We used a machine-learned model to estimate what the named method would give for every value below; these are not calculations or measurements. Some random noise has been added.

The table lists the ML-estimated DFT-HSE06 binding energy (neutral pair relative to its separate neutral parts, positive if bound) for an adsorbed Nb atom and Te substituting for S side by side in 1L MoS₂ as -0.62 eV.
ML-estimated DFT-HSE06 predicts the binding energy Eb for neutral defects (isolated defects minus complex) for a vacancy–Cr defect pair (V_Cu–Cr_Cu) in cuprite copper(I) oxide to be 1.8 eV.
The ML-estimated DFT-HSE06 number for the binding energy (positive if they attract) (between neutral defects) of a pair made of gold in an interstitial position and carbon at the oxygen position in alpha-quartz silica is 2.67 eV.
Checked the ML-estimated DFT-HSE06 binding energy of the complex (positive if bound) for neutral defects for a complex of a fluorine interstitial defect and germanium substituting for cadmium in cubic cadmium telluride and got 1.5 eV.
ML-estimated DFT-HSE06 E_b for neutral defects (positive means attraction) for interstitial ruthenium paired with interstitial tungsten in anatase TiO2: 0.4 eV.
Entry for 1L WS₂ containing substitutional Ge on the W site and the Ga_W substitutional defect as nearest neighbours: ML-estimated DFT-HSE06 neutral-state binding energy = 1.53 eV.
Property: association energy (energy released on pairing) for neutral defects; system: the F-vacancy pair (F(i)–V(O)) in cuprite (Cu2O); ML-estimated DFT-HSE06 value: about 1.73 eV.
Going by ML-estimated DFT-HSE06, the binding energy (positive if they attract) (between neutral defects) for Bi on Al's site next to interstitial Pd in rhombohedral LaAlO3 (R-3c) should be 1.9 eV.
Evaluating the E$_{bind}$ (neutral pair from neutral constituents, energy cost of separating the pair) for zinc substituting for boron paired with nickel substituting for boron in BN (No. 216) with ML-estimated DFT-HSE06 gives 0.8 eV.
This section concerns Cl incorporated on the N sublattice adjacent to Sb incorporated on the Al sublattice (ClN–SbAl) in aluminum nitride (AlN), whose binding energy of the complex (positive if bound) for neutral pair from neutral constituents in ML-estimated DFT-HSE06 is about 0.7 eV.
Question: For a Co interstitial defect neighboring an In dopant on a Zr site in baddeleyite (ZrO2), what is the complex binding energy for neutral pair from neutral constituents (positive = bound) in ML-estimated DFT-HSE06? Answer: 4.2 eV.
The ML-estimated DFT-HSE06 functional places the pair binding energy (energy released on pairing) for neutral pair from neutral constituents for interstitial Co next to interstitial Li in zinc-blende GaP (F-43m) at 1.0 eV.
In this work, the pair binding energy for neutral defects (energy released on pairing) for a sulfur–tungsten defect pair (S_P–W_i) in 3C-gallium phosphide at the ML-estimated DFT-HSE06 level is about 0.2 eV.
The value we adopt for the ML-estimated DFT-HSE06 association energy for neutral pair from neutral constituents (positive means attraction) of a Ti–B defect pair (Ti_{i}–B_{Ga}) in CuAu-type InGaAs2 (long-range-ordered alloy) is about 0.4 eV.
In this work, the pairing energy (neutral defects, positive means attraction) for the Au interstitial neighboring the W interstitial in cassiterite (SnO2) at the ML-estimated DFT-HSE06 level is 1.6 eV.
Based on ML-estimated DFT-HSE06, the binding energy (positive if they attract) (between neutral defects) for a pair made of the tungsten interstitial and antimony on the oxygen site (Wᵢ–Sb_O) in θ-alumina is estimated at 4.3 eV.
For a W vacancy next to a substitutional Ba impurity at the W site in 2H-WSe2, the binding energy (positive if they attract) (between neutral defects) at the ML-estimated DFT-HSE06 level of theory is 1.4 eV.
Next is a Te-on-P substitution next to a C-on-P substitution in ZB indium phosphide, where ML-estimated DFT-HSE06 puts the binding energy (positive if bound) for neutral defects at about 2.0 eV.
